crystal  space group  case  theory  heat of solution with respect to the pure elemental solute [eV]
rhodium  P6_3/mmc, hexagonal  dilute Cu dopant  ML-r²SCAN  0.26